Estimates from a network trained on simulations for real and hypothetical materials

[ML-DFT-r2SCAN] monoclinic Zn8Ga7Ag8Te21PS4 (space group Cc): incompressibility = 46.6 GPa
[ML-r2SCAN+rVV10 with HSE06 band edges] orthorhombic POF (space group Pnma), oxygen on the fluorine site (OF) (remark: further charges may be stable): (0/−) acceptor level above the valence band = 2.00 eV
[ML-DFT-HSE06] triclinic Pu8At3H9F4 (space group P-1): estimated energy gap = 0.29 eV
[ML-r2SCAN with HSE06's shift] glassy GeSbTeSe (atomic ratio Ge:Sb:Te:Se = 19:40:15:26) (remark: a learned potential made the glass; this method failed a lab check): estimated Tauc gap energy ET = 0.49 eV
[ML-DFT-r2SCAN] orthorhombic Zn3Sn3Sb6O16 (space group Pccm): formation enthalpy = -1.48 eV/atom
[ML-DFT-r2SCAN] monoclinic ordered Zn0.75Cd0.25FeO2 (space group Cm): modulus of rigidity = 31.8 GPa
[ML-DFT-HSE06] CaTi6Se4S4 (space group P1): estimated energy gap = 0.36 eV
[ML-DFT-HSE06] Cr2Ag9SnSe12 (space group P-43m): estimated energy gap = 0.00 eV